Estimates, from a fitted model

For each compound: ML-estimated band-gap energy [electronvolts]; ML-estimated Vickers hardness H_V [GPa]; ML-estimated bulk modulus [GPa]; ML-estimated average atomic volume [Å³]; ML-estimated optical dielectric constant
ZnAgPSe4 2.13 2.7 39.1 24 7.3
ZnGe4H8I2N8 3.44 2.7 31.0 14.4 3.6
MgAg2SiS4 3.27 2.2 62 21 5.1
CrSnSe3 0.68 2.3 40.6 23 11
Li2Mn0.25Zn0.75Sn3S8 1.73 2.3 51 21 6.1
PrDyScPO7 5.43 8 137 12.8 3.6
Mg2ZnP2 1.87 4.1 64 19.0 9
ordered Cs0.5Li0.5Se2 1.71 1.2 15.4 30 5.5
K2Zn3P4O14 5.93 4.0 32.3 14.5 2.4
InSn0.75Ge0.25AsSe 0.78 2.4 37.8 27 11
Cs0.9K0.1CuZrS3 1.42 2.4 41.5 23 6.8
CsBa4InS6 3.20 2.2 38.0 31 4.6
K5GeSb3 0.90 1.3 17.2 36 7.1
Cs2TiAg2O4 3.00 2.7 37.5 21 3.7
Rb0.9K0.1LiSe 3.15 1.0 23.6 27 3.8
Li6Ge3Sb4 0.58 2.6 35.0 21 15
Cd4Ga4GeSe12 2.21 2.5 39.8 26 6.6
Ba7Ti6O19 3.31 6.3 115 13.3 5.1
In4SnSe7 1.76 1.6 29.3 28 7.8
Rb3ReO5 3.34 2.0 30.2 19.3 3.0
Te2Tl4I14Pb 1.53 0.60 15.0 41 6.9
Rb2PbBr0.19Cl5.81 2.91 0.70 12.5 30 3.0
HoHf0.7P0.3S4 [I4_1/amd] 2.18 3.3 68 22 6.4
Rh1.5Co0.5O3 [R-3c] 1.56 12 217 10.4 9
EuHgBiS4 1.55 1.5 51 25 9
K9Bi13Se24 0.82 0.78 33.9 30 11
Y4Fe(PS5)2 1.42 3.6 66 21 6.5
Ba5(Al2Se5)2 3.00 2.2 34.1 30 5.1
MoTe1.59Se0.41 1.08 2.4 41.4 24 15
SrTeH2O5 3.94 2.9 65 12.1 3.0
V0.97Ti0.03Cl3 [R-3] 1.97 2.0 16.4 23 4.0
LiCaAs 1.79 4.0 46.2 21 7.7